Machine-learning estimates for possibly hypothetical materials

| compound | method | remark | electron barrier [eV] |
|---|---|---|---|
| amorphous Lu0.7Y0.3O1.5 gate dielectric on 1L MoTe2 | ML-r2SCAN with hybrid band edges | a learned potential made the glass; this method failed a lab check | 2.70 |